Surrogate-model predictions

P63/mcm Zr5Si3(10-10)/Cmcm ZrSi(010) junction by ML-r2SCAN+rVV10 -> separation work 3.46 J/m^2
R-3m Y2C(0001)/R-3m GeSb2Te4(0001) junction by ML-r2SCAN+rVV10 (remark: this method failed a lab check: work of separation) -> separation work 1.97 J/m^2
Cmmm Ta5B6(010)/Pnma Nb2C(100) junction by ML-r2SCAN+rVV10 -> separation work 4.4 J/m^2
Im-3m W(111)/Fm-3m NiSi2(110) junction by ML-r2SCAN+rVV10 -> separation work 3.99 J/m^2
P4/mmm CuAu(001) on P63/mmc V2AlC(0001) by ML-r2SCAN+rVV10 -> separation work 4.11 J/m^2
Fm-3m TiN(100) on P63/mmc Re(0001) by ML-r2SCAN+rVV10 -> separation work 2.82 J/m^2
P21/m TaS3(10-2)/P63/m Nb3Se4(10-10) junction by ML-r2SCAN+rVV10 -> separation work 1.1 J/m^2
Im-3m Cr(110)/F-43m TiPtGe(110) junction by ML-r2SCAN+rVV10 (remark: this method failed a lab check: work of separation) -> separation work 4.02 J/m^2
Cmcm BaPdS2(110)/Fm-3m Li2O(111) junction by ML-r2SCAN+rVV10 -> separation work 0.46 J/m^2
P213 RhSi(111)/P-3m1 PtSe2(0001) junction by ML-r2SCAN+rVV10 -> separation work 1.79 J/m^2
Fd-3m LiGa(110)/Fm-3m NaBr(100) junction by ML-r2SCAN+rVV10 (remark: this method failed a lab check: work of separation) -> separation work 0.35 J/m^2
Im-3m Ta(100) on Pm-3m FeCo(110) by ML-r2SCAN+rVV10 -> separation work 4.25 J/m^2
I41/amd TiO2(112)/F-43m CuBr(110) junction by ML-r2SCAN+rVV10 -> separation work 0.21 J/m^2
P4/mmm TaRu(101)/Fm-3m Au(111) junction by ML-r2SCAN+rVV10 -> separation work 3.44 J/m^2
Fm-3m HgF2(100) on P4mm PbTiO3(210) by ML-r2SCAN+rVV10 -> separation work 1.6 J/m^2
P4/mmm MnGa(001) on I4/mmm SnF4(001) by ML-r2SCAN+rVV10 (remark: this method failed a lab check: work of separation) -> separation work 1.42 J/m^2
P63/mmc V2AlC(0001)/Pnma HfSi(001) junction by ML-r2SCAN+rVV10 -> separation work 4.01 J/m^2
P63/mmc Co(10-10) on P-6m2 LiPd(10-11) by ML-r2SCAN+rVV10 -> separation work 2.74 J/m^2
Cmcm YGe3(010) on P63/mmc AuSn(10-10) by ML-r2SCAN+rVV10 -> separation work 1.84 J/m^2
F-43m ZnS(111)A on R-3m Sb2Te3(0001) by ML-r2SCAN+rVV10 -> separation work 0.26 J/m^2
Fd-3m YNi2(110)/I4/mmm TiGa3(101) junction by ML-r2SCAN+rVV10 -> separation work 3.64 J/m^2
Immm V3B4(001)/Pm-3m ZrRu(100) junction by ML-r2SCAN+rVV10 -> separation work 5.24 J/m^2
P6/mmm NdGa2(0001)/R-3m Sb2Te2Se(0001) junction by ML-r2SCAN+rVV10 (remark: this method failed a lab check: work of separation) -> separation work 1.78 J/m^2
Pm-3m Ni3Ge(100)/R-3c Al2O3(01-12) junction by ML-r2SCAN+rVV10 (remark: this method failed a lab check: work of separation) -> separation work 1.96 J/m^2